rhombohedral Y4Zn3Ga (R-3m) by ML-r2SCAN → bare plasma frequency ω_pl 3.5 eV
tetragonal Zn5Cl12 (P-42_1m) by ML-r²SCAN and r²SCAN+rVV10 → static relative permittivity 5.3
amorphous Si74Al14Zr12 oxynitride with 40% N by ML-r²SCAN+rVV10 (remark: a learned potential made the glass) → E_form -2.2 eV/atom
monoclinic Ba2V2O7(001) (C2/c), from the bulk band edges by ML-r2SCAN → valence band maximum below the vacuum level 6.6 eV
orthorhombic Ba4Co2Sn5(211) (Amm2) by ML-RPBE → OH adsorption energy (RPBE) -1.3 eV
I41/amd MoB(001) on Pmc21 InGaN2(010) [wurtzite (10-10)] by ML-r²SCAN+rVV10 with HSE06 band edges (remark: this method failed a lab check) → electron Schottky barrier -0.1 eV
cubic CuSn26S26Br (F-43m) by ML-r2SCAN → ΔH_f -0.4 eV/atom
orthorhombic La2BiCuS5(110) (Pnma), from the bulk band edges by ML-HSE06 → valence band maximum below the vacuum level 5.4 eV
triclinic C3H14SrAgN2O6P2 (P-1) by ML-r²SCAN+rVV10 → hole effective mass 6 m_0
orthorhombic Li8Mg7CdAg8Cl32 (Imma) by ML-r2SCAN → predicted bandgap 3.3 eV
InP/In0.875Al0.125As0.1875P0.8125 heterojunction grown on GaAs(001) by ML-HSE06 with spin–orbit coupling (remark: this method failed a lab check) → barrier height for holes going from InP to In0.875Al0.125As0.1875P0.8125 0.0 eV
BaAl2Te4 (P4/nbm), (113) surface by ML-r²SCAN+rVV10 → valence band maximum below the vacuum level 5.4 eV